Machine-learning estimates, not calculations

formula  system  method  result
α-Ge  nearest-neighbor pair of interstitial H and interstitial Fe  ML-predicted HSE06  binding energy evaluated at mid-gap 1.06 eV
monoclinic Ga2O3  nearest-neighbour configuration of the Ti_Ga substitutional defect and substitutional Ti on the Ga site  ML-estimated HSE06  binding energy for all-neutral constituents 0 eV